Rough figures, taken from calculations and perturbed at random.

If approximate r²SCAN is used for Sb dissolved in Ag at 600 K, the resulting segregation energy at the deepest site is -0.3 eV.
At the approximate HSE level, the binding energy (positive if they attract) (Fermi level at mid-gap) for S on O's site next to S on O's site in beta-Ga2O3 (C2/m) is 0.15 eV.
[approximate r²SCAN] The migration barrier (in all three dimensions) for interstitial lanthanum (La(i)) diffusion in zinc blende gallium(III) antimonide (q=+3) is 1.58 eV.
Note that the approximate r²SCAN segregation energy (from the interior of GaAs) for C substituting for As at the AlAs/GaAs(001) heterointerface (1.56×10¹⁴ cm⁻²) is -0.44 eV.
For a system consisting of an In(001) contact to monolayer α-In2Se3 (tetrahedral In down), the approximate r2SCAN+rVV10 unrelaxed work of separation is 0.01 J/m².
The approximate r2SCAN+rVV10 with HSE06 band edges result for the hole barrier of the hexagonal MoP(10-11)/triclinic Fe3Al2Si3(001) interface (remark: this method failed a lab check: a barrier's change between two metals on one substrate) is about 0.58 eV.
For the InSb0.875P0.125–In0.6875Al0.0625Ga0.25Sb heterointerface on a (001) InSb substrate (remark: a layer has next to no gap), approximate HSE06+SOC gives the electron barrier from the first layer into the second as -0.01 eV.
Next is a pair made of a nitrogen interstitial defect and substitutional nitrogen on the carbon site in 4H-carborundum (remark: N_i can rearrange into a lower defect), where approximate HSE puts the binding energy (positive if they attract) (between neutral defects) at 2.42 eV.
